* Ti₂Ir₃Sn₂ (R3m): ML-r²SCAN states at the Fermi level 0.7 per eV per atom
* SrHo₂Au₂ (P4/mbm): ML-r²SCAN resistivity times mean free path along best axis 17 ×10⁻¹⁶ Ω m²
* Ba₉Na₃Ta₃Si₂O₂₂ (C2/m): ML-HSE predicted least direct gap 5.2 eV
* Ca₂MgAlSe₅ (Cmc2₁): ML-r²SCAN elastic constant (C12) 29 GPa
* Rb₂MgO₂ (Ibam): ML-r²SCAN distance to the next valence band 0.18 eV
* Ba₆Sc₂Ga₄O₁₅ (P2/c): ML-r²SCAN mean phonon frequency 292 cm-1
* BaAl₂P₂S₄ (C2): ML-r²SCAN longitudinal sound speed 4.9 km/s
* ScTaF₈ (Cm): ML-r2SCAN+rVV10 distance to the next conduction band 0.1 eV